Surrogate-model predictions

ZnSe (space group F-43m), Sr migration by the vacancy mechanism, zinc-blende, on Zn's site, paired with a vacancy of Zn, charge -2 / ML-estimated DFT (r2SCAN) / migration barrier: 1.84 eV
O2 Zr1 (space group P42/nmc, #137), diffusion of Zr-site Be via Zr vacancies, tetragonal, 6- charge state / ML-predicted DFT (r2SCAN) / migration barrier: 2.38 eV
As1 B1 (space group F-43m, #216), diffusion of B-site Ni via B vacancies, zinc-blende, neutral charge state / surrogate DFT (r2SCAN) / migration barrier: 3.47 eV
Ga1 Sb1, migration of the Lu interstitial, 1+ charge state / ML-hybrid DFT (HSE06) / migration barrier: 1.51 eV
Al5 O12 Y3 (space group Ia-3d, #230), migration of the I interstitial, garnet, 1- charge state / estimated DFT (r2SCAN) / migration barrier: 1.14 eV
C1 Si1 (space group P63mc, #186), migration of the P interstitial, 4H, 1+ charge state / estimated DFT (r2SCAN) / migration barrier: 1.58 eV
La2 O3 (space group P-3m1, #164), diffusion of O-site Si via O vacancies, hexagonal, 2- charge state / ML-DFT (r2SCAN) / migration barrier: 3 eV
W, diffusion of W-site Re via W vacancies / estimated DFT (r2SCAN) / migration barrier: 2.05 eV
Al1 La1 O3 (space group R-3c, #167), migration of the Cr interstitial, rhombohedral, 2+ charge state / surrogate DFT (r2SCAN) / migration barrier: 1.6 eV
Al2O3 (space group C2/m), Cu migration by the interstitial mechanism, θ-phase, charge +2 / estimated hybrid DFT (HSE06) / migration barrier: 0.33 eV
HfZrO4 (space group Pc), Cu migration by the interstitial mechanism, ordered ferroelectric, charge +2 / ML-predicted DFT (r2SCAN) / migration barrier: 1.68 eV
O3 Y2 (space group Ia-3, #206), diffusion of O-site S via O vacancies, bixbyite, 2+ charge state / surrogate DFT (r2SCAN) / migration barrier: 1.92 eV
Sc2O3 (space group Ia-3), C migration by the interstitial mechanism, bixbyite, charge +2 / ML-predicted DFT (r2SCAN) / migration barrier: 1.87 eV
O2 Sn1 (space group P42/mnm, #136), migration of the W interstitial, rutile, 2+ charge state / ML-predicted DFT (r2SCAN) / migration barrier: 1.5 eV
O2 Ti1 (space group P42/mnm, #136), migration of the Ru interstitial, rutile, 1+ charge state / ML-DFT (r2SCAN) / migration barrier: 1.39 eV
Te1 Zn1, migration of the Cr interstitial, 1+ charge state / estimated DFT (r2SCAN) / migration barrier: 0.52 eV